Surrogate-model predictions

According to estimated r²SCAN+rVV10, V3S(110) [I-42m]/Mo(111) [Im-3m] has an interface separation energy of 3.96 J m-2.
According to estimated r²SCAN+rVV10, Rh(111) bonded to ScN(001) (remark: this method failed its lab check) has a work of interfacial separation per unit area of 2.46 J m-2.
According to estimated r²SCAN+rVV10, ScGe(001) [Cmcm]/CuAl2(110) [I4/mcm] has an interface separation energy of 1.79 J m-2.
According to estimated r²SCAN+rVV10, Y4C5(110) [Pbam]/CaCd2As2(0001) [P-3m1] (remark: this method failed a lab check: work of separation) has an interface separation energy of 1.21 J m-2.
According to estimated r²SCAN+rVV10, TaN(11-20) [P-62m]/NaF(100) [Fm-3m] (remark: this method failed a lab check: work of separation) has an interface separation energy of 0.27 J m-2.
At the estimated r²SCAN+rVV10 level, Co2MnSi(110) [Fm-3m]/MgAl2C2(10-11) [P-3m1] (remark: this method failed a lab check: work of separation) shows an interface separation energy of 1.83 J m-2.
At the estimated r²SCAN+rVV10 level, PtSn(10-10) [P6_3/mmc]/CaZn2As2(0001) [P-3m1] (remark: this method failed a lab check: work of separation) shows an interface separation energy of 1.04 J m-2.
According to estimated r²SCAN+rVV10, ZrB2(10-11) [P6/mmm]/Zr(10-11) [P6_3/mmc] has an interface separation energy of 4.03 J m-2.
At the estimated r²SCAN+rVV10 level, Fe3C(110) [Pnma]/Mo2N(101) [I4_1/amd] shows an interface separation energy of 4.59 J m-2.
According to estimated r²SCAN+rVV10, VNi3(112) [I4/mmm]/AlF3(10-11) [R-3c] (remark: this method failed a lab check: work of separation) has an interface separation energy of 1.03 J m-2.
At the estimated r²SCAN+rVV10 level, Imma BaAg2(011) on I4/mmm TiAl3(101) shows an interface separation energy of 1.79 J m-2.
According to estimated r²SCAN+rVV10, CoGa(110) [Pm-3m]/Cu3TaSe4(110) [P-43m] (remark: this method failed a lab check: work of separation) has an interface separation energy of 1.01 J m-2.